Formula  Space group  Theory  DOS(EF) [per eV per atom]
La₂V₃Ge₄  P2₁/c, no. 14  ML-r2SCAN  0.48